Machine-learned estimates follow: all values approximate what the named method would give, and none is a calculation or measurement. Some random noise has been added.

In the case of the W_{Ge}–P_{Ge} pair in zincblende Si0.5Ge0.5 (alloy in an ordered configuration), the binding energy (positive if they attract) (between neutral defects) from estimated hybrid DFT (HSE06) is 1.37 eV.
Checked the estimated hybrid DFT (HSE06) binding energy of the complex for neutral defects (isolated defects minus complex) for substitutional Ni neighboring substitutional N (Ni<sub>Si</sub>–N<sub>Si</sub>) in elemental silicon-I and got 1.6 eV.
If estimated hybrid DFT (HSE06) is used for a complex of a N-on-Si substitution and a Cd-on-Ge substitution in zinc-blende Si0.5Ge0.5 (F-43m, cubic, an ordered alloy), the resulting binding energy (positive if they attract) (between neutral defects) is 2.2 eV.
The value we adopt for the estimated hybrid DFT (HSE06) pairing energy (positive if bound) for neutral pair from neutral constituents of the (Fe_i + Pd_i) complex in diamond cubic Si is 1.17 eV.
Q: What is the estimated hybrid DFT (HSE06) pair binding energy for neutral defects (energy released on pairing) for Hf on Ge's site next to interstitial Zr in zinc-blende SiGe (F-43m, an ordered alloy)? A: about 1.25 eV.
Here the neutral-interstitial binding energy for a complex of one vacancy and three Zn on adjoining lattice sites in Si with one S atom in an interstitial position attached is given by estimated hybrid DFT (HSE06) as 5.5 eV.
Estimated hybrid DFT (HSE06) puts the pairing energy (energy cost of separating the pair) for neutral pair from neutral constituents for a pair made of a Ge vacancy and In replacing Ge in zinc blende SiGe (F-43m, no. 216, alloy with ordered site occupancy) at about 2.0 eV.
The estimated hybrid DFT (HSE06) binding energy (neutral defects, energy released on pairing) for a pair made of cobalt in an interstitial position and vanadium in an interstitial position in diamond cubic Si (Fd-3m, no. 227) is 1.42 eV.
